Approximate values from a learned model for real and hypothetical materials (not first-principles results).

- melt-quenched amorphous Mg0.28Hf0.27Ti0.24Al0.21O1.615: ML-r2SCAN+rVV10 (remark: a learned potential made the glass) mass density 5.4 g/cm3
- Al3GaN4 (Pmn2_1): ML-r2SCAN meta-GGA bulk modulus K 209 GPa
- Pt3Nb/a-HfO2 interface: ML-r2SCAN meta-GGA (remark: a learned potential made the glass) unrelaxed W_sep 2.2 J/m2
- Co4Sc3As2 (C2/m): ML-r2SCAN meta-GGA estimated bandgap 0.0 eV
- InZnSbTe (Pca2_1), (110) facet: ML-r2SCAN meta-GGA VBM depth below vacuum 5.0 eV
- monolayer Bi2Te3 on Pt(111): ML-r2SCAN+rVV10 unrelaxed work of adhesion 1.6 J/m2
- In2CoGeO6 (R3): ML-r2SCAN+U (remark: without LO-TO splitting) highest phonon wavenumber at q = 0 (without LO–TO splitting) 663 cm⁻¹
- V3As3Pt6S8 (Fm-3m): ML-HSE06 hybrid DFT estimated bandgap 0.7 eV